Estimates, from a fitted model

compound | ML-estimated high-frequency dielectric constant
Br4 Hf1 = 3.66
Ga₀.₄In₀.₆P = 9.2
Rb3ICl4 = 2.53
C1 Ge1 = 7.3
Ba₀.₈Sr₀.₂RuO₃ = 10.9
Cs1 Nb1 Se3 = 7.1
SnC2S1.98O0.02N2 = 4.19
Cd₀.₉₇Zn₀.₀₃As₂ (I4₁22) = 11.5
TeS2 = 8.9
Br2 Ca2 Ni1 O2 = 3.73
Co1 Fe1 O7 Sb2 = 4.31
C1 Si2 Zn2 = 11.7
Fe₀.₈₉₂₄Co₀.₀₂₇₆O = 6.7
Cu₀.₂Ba₀.₈O = 4.35
Co1 F6 Ge1 = 2.09
Cd2CuO3 = 6.2